Estimates for ideal, clean interfaces

Within ML-r2SCAN+rVV10, P63/mmc Ru(0001) on Fm-3m Co2FeAl(100) is found to have a work of separation per unit area of 4.67 J m⁻².

LaNi$_2$ (100) deposited on PtGe$_2$ (010) was studied in ML-r2SCAN+rVV10, where its work of separation per unit area equals 2.76 J m⁻².

Pnma YScO3(001) on R-3m SrCN2(01-12) was studied in ML-r2SCAN+rVV10, where its work of separation per unit area equals 1.42 J m⁻².

Yb (100) deposited on Ba$_2$OTe (001) was studied in ML-r2SCAN+rVV10 (remark: this method failed a lab check: work of separation), where its work of separation per unit area equals 0.54 J m⁻².

Pmmn Cu3Al(100) on P-6m2 MoC(11-20) was studied in ML-r2SCAN+rVV10, where its work of separation per unit area equals 3.33 J m⁻².

Within ML-r2SCAN+rVV10, WN (0001) deposited on LaH$_2$ (111) is found to have a work of separation per unit area of 4.35 J m⁻².

B$_{13}$C$_2$ (01-12) deposited on VRh$_3$ (110) was studied in ML-r2SCAN+rVV10, where its work of separation per unit area equals 4.74 J m⁻².

Within ML-r2SCAN+rVV10, Fd-3m HfMo2(100) on P4/mmm TiAlN2(001) [rock salt (100)] is found to have a work of separation per unit area of 3.15 J m⁻².

Ho (10-10) deposited on Nb$_4$N$_5$ (100) was studied in ML-r2SCAN+rVV10, where its work of separation per unit area equals 3.71 J m⁻².

InGaN$_2$ (010) [wurtzite (10-10)] deposited on Ba$_3$P$_4$ (110) was studied in ML-r2SCAN+rVV10, where its work of separation per unit area equals 1.4 J m⁻².

Within ML-r2SCAN+rVV10, NiSb (0001) deposited on Ni$_3$Sn$_4$ (20-1) is found to have a work of separation per unit area of 2.91 J m⁻².

Within ML-r2SCAN+rVV10, ZrNi$_3$ (0001) deposited on Pt$_2$Si (101) is found to have a work of separation per unit area of 3.46 J m⁻².

Os (10-10) deposited on YF$_3$ (010) was studied in ML-r2SCAN+rVV10 (remark: this method failed a lab check: work of separation), where its work of separation per unit area equals 0.47 J m⁻².

Pnma NiSi(001) on Pmc21 ScAlN2(010) [wurtzite (10-10)] was studied in ML-r2SCAN+rVV10 (remark: this method failed a lab check: work of separation), where its work of separation per unit area equals 3.75 J m⁻².

Within ML-r2SCAN+rVV10, PrPt$_2$ (110) deposited on Tc (0001) is found to have a work of separation per unit area of 3.6 J m⁻².

cubic TaN (100) deposited on Zr$_2$Ni (101) was studied in ML-r2SCAN+rVV10, where its work of separation per unit area equals 3.4 J m⁻².